Formula, Symmetry, System, Functional, Remark, Result
ZnO(000-1) with a V3Ir overlayer, -, -, ML-r²SCAN with HSE06 band edges, this method failed a lab check, barrier height ΦBn 0.24 eV
non-crystalline 75SnO2-21HfO2-4ZnO (mol%), -, -, ML-r²SCAN+rVV10, a learned potential made the glass, Young modulus 132 GPa
CoBaTe2O8, C2/m, -, ML-r²SCAN+U, -, estimated energy gap 1.72 eV
non-crystalline Si0.86Zn0.14O0.873N0.658, -, -, ML-r²SCAN+rVV10, a learned potential made the glass, volumetric mass density 2.92 g cm⁻³
ordered K1.8Li1.2HO2, C2, (100) slab, ML-r2SCAN, -, surface energy per unit area 0.38 J m-2
Au2Ba13, P-1, (010) slab, ML-r2SCAN, -, surface energy per unit area 0.30 J m-2
LiSbO3, P4/mbm, "(110) surface, from the bulk band edges", ML-r2SCAN, -, ionization potential 8.18 eV
La0.5Y0.5Sc0.75Lu0.25O3/PbZrO3 interface on a (001) YInO3 substrate, -, -, an ML model of a dielectric-dependent hybrid with spin–orbit coupling, this method failed a lab check, hole barrier from La0.5Y0.5Sc0.75Lu0.25O3 into PbZrO3 -0.59 eV
BaOHCl, Pnma, "(001) slab, from the bulk band edges", ML-r2SCAN, -, ionization potential 6.35 eV
Co4Nb3Zr4SbS24, P1, -, ML-r²SCAN+U, without LO-TO splitting, highest phonon wavenumber at q = 0 (without LO–TO splitting) 437 cm⁻¹
non-crystalline 40.8In2O3-49.3SiO2-9.9ZnO (mol%), -, -, ML-r²SCAN+rVV10, a learned potential made the glass, volumetric mass density 5.20 g cm⁻³
Si1−xGex (x = 0.28125)/Si1−xGex (x = 0.75) interface on a (001) Si substrate, -, -, ML-HSE06 with spin–orbit coupling, this method failed a lab check, hole barrier from Si0.71875Ge0.28125 into Si0.25Ge0.75 -0.49 eV
Co3TaMg2Sr4O12, P2_1, -, ML-HSE06, -, optical dielectric constant 4.15
tetragonal LiOH(001)/orthorhombic BaGeO3(001) interface, -, -, ML-r²SCAN+rVV10 with HSE06 band edges, -, hole barrier from LiOH into BaGeO3 0.05 eV
amorphous Fe39P37Co24, -, -, ML-r2SCAN, a learned potential made the glass; the modulus is about 15% above a fully relaxed glass's, Young modulus 165 GPa
IrBi2Ag2MnKF14, P-31c, 300 K, ML-r2SCAN, -, isotopically pure κph 0.65 W/(m·K)